ML-r²SCAN+rVV10 with HSE06 band edges gives a trigonal SiO2(01-11)/Ar(111) heterostructure a valence offset (film less substrate) of 0.63 eV.
ML-r²SCAN+rVV10 with HSE06 band edges gives F-43m BP(110) on Fd-3m C(111) a valence offset (film less substrate) of 0.40 eV.
ML-r²SCAN+rVV10 with HSE06 band edges predicts that a MgS(100)/InAs(111)A heterostructure has a valence offset (film less substrate) of -1.93 eV.
ML-r²SCAN+rVV10 with HSE06 band edges gives an Ag2O3(010)/MgCl2(0001) heterostructure a valence offset (film less substrate) of 1.84 eV.
ML-r²SCAN+rVV10 with HSE06 band edges predicts that R-3m RbSmO2(10-14) on R-3m RbDyO2(10-14) (remark: 4f levels left out) has a valence offset (film less substrate) of 0.03 eV.
ML-r²SCAN+rVV10 with HSE06 band edges gives a ZnCl2(100)/GeSb2Te4(0001) heterostructure a valence offset (film less substrate) of -2.87 eV.
ML-r²SCAN+rVV10 with HSE06 band edges gives a ZrSe3(001)/BaO(100) heterostructure a valence offset (film less substrate) of -0.05 eV.
ML-r²SCAN+rVV10 with HSE06 band edges gives a triclinic HfZrO4(001) [baddeleyite (001)]/GeAsTe(001) [Pnna] heterostructure a valence offset (film less substrate) of -2.04 eV.
ML-r²SCAN+rVV10 with HSE06 band edges gives F-43m CuCl(100) on P4/nmm BaTiN2(001) a valence offset (film less substrate) of -0.71 eV.
ML-r²SCAN+rVV10 with HSE06 band edges gives Fm-3m CdF2(110) on P4mm BaTiO3(210) a valence offset (film less substrate) of -3.14 eV.
ML-r²SCAN+rVV10 with HSE06 band edges gives a NaI(100)/CrSi2(10-10) heterostructure a valence offset (film less substrate) of -2.68 eV.
ML-r²SCAN+rVV10 with HSE06 band edges gives a hexagonal Si3N4(0001)/Ta3N5(001) heterostructure a valence offset (film less substrate) of 0.32 eV.
ML-r²SCAN+rVV10 with HSE06 band edges gives a GaS(0001)/Li2CN2(101) heterostructure a valence offset (film less substrate) of -0.86 eV.
ML-r²SCAN+rVV10 with HSE06 band edges predicts that a Mg2Ge(111)/AlSb(111)B heterostructure has a valence offset (film less substrate) of 0.23 eV.
ML-r²SCAN+rVV10 with HSE06 band edges predicts that a RuTe2(110)/MoSe2(0001) heterostructure has a valence offset (film less substrate) of -0.20 eV.
ML-r²SCAN+rVV10 with HSE06 band edges predicts that a CaS(100)/AlInP2(001) [zincblende (100)] heterostructure, coincidence cell 2 has a valence offset (film less substrate) of -1.27 eV.